Surrogate-model predictions

ML-estimated HSE run on cubic diamond (carbon), substitutional I atom adjacent to a substitutional P atom finished: binding energy Eb (positive means attraction) for I_C′ + P_C× ⇌ (I_C-P_C)′ = 1.74 eV
ML-HSE run on wurtzite gallium mononitride [P6_3mc], Ag on the Ga site adjacent to Ti on the Ga site finished: binding energy Eb (positive means attraction) for Ag_Ga′ + Ti_Ga• ⇌ (Ag_Ga-Ti_Ga)× = 0.75 eV
ML-HSE run on monoclinic gallia, Be interstitial adjacent to a vanadium interstitial finished: binding energy Eb (positive means attraction) for Be_i× + vanadium_i× ⇌ (Be_i-vanadium_i)× = 0.7 eV
ML-predicted HSE run on zircon-type ZrSiO4, As on the Si site adjacent to P on the O site finished: binding energy Eb (positive means attraction) for EF = Ev + Eg/2 = 1.6 eV
estimated HSE run on zinc-blende gallium monophosphide, C on the P site adjacent to Ti on the Ga site finished: binding energy Eb (positive means attraction) for C_P′ + Ti_Ga× ⇌ (C_P-Ti_Ga)′ = 0.07 eV
surrogate HSE run on Si2N2O [Cmc21], Y on Si's site next to interstitial Cu finished: binding energy Eb (positive means attraction) for Y_Si′ + Cu_i• ⇌ (Y_Si-Cu_i)× = 1.3 eV
ML-HSE run on rutile titanium(IV) oxide, Be on the Ti site adjacent to Ge on the Ti site finished: binding energy Eb (positive means attraction) for neutral defects = 0.17 eV
surrogate HSE run on beta-trisilicon tetranitride, Ga on the Si site adjacent to a H interstitial finished: binding energy Eb (positive means attraction) for p-type limit, EF = Ev = 0.44 eV
surrogate HSE run on 2H-tungsten(IV) selenide [P6_3/mmc], Ca on the W site adjacent to Ge on the W site finished: binding energy Eb (positive means attraction) for n-type limit, EF = Ec = -1.4 eV
surrogate HSE run on diamond-cubic Ge [Fd-3m], Zr on Ge's site next to interstitial F finished: binding energy Eb (positive means attraction) for EF = Ev + Eg/2 = 0.58 eV
surrogate HSE run on hafnium zirconate (HfZrO4) [Pc], Re on the Hf site adjacent to W on the Zr site, alloy in an ordered configuration finished: binding energy Eb (positive means attraction) for Re_Hf• + W_Zr•• ⇌ (Re_Hf-W_Zr)••• = 0.05 eV
estimated HSE run on cubic indium sesquioxide, Cu on the In site adjacent to a F interstitial finished: binding energy Eb (positive means attraction) for Cu_In× + F_i′ ⇌ (Cu_In-F_i)′ = 0.46 eV
ML-predicted HSE run on alpha-quartz germanium oxide, C on the Ge site adjacent to a Ge vacancy finished: binding energy Eb (positive means attraction) for C_Ge• + V_Ge× ⇌ (C_Ge-V_Ge)• = 1.67 eV
ML-HSE run on zinc-blende AlAs [F-43m], interstitial F next to interstitial O finished: binding energy Eb (positive means attraction) for F_i′ + O_i× ⇌ (F_i-O_i)′ = 0.38 eV
ML-predicted HSE run on ZB indium monophosphide, C on the P site adjacent to Ge on the In site finished: binding energy Eb (positive means attraction) for C_P′ + Ge_In• ⇌ (C_P-Ge_In)× = 0.47 eV
ML-predicted HSE run on quartz (silicon(IV) oxide) [P3_221], Mg on the Si site adjacent to a Cu interstitial finished: binding energy Eb (positive means attraction) for Mg_Si′ + Cu_i• ⇌ (Mg_Si-Cu_i)× = 2.7 eV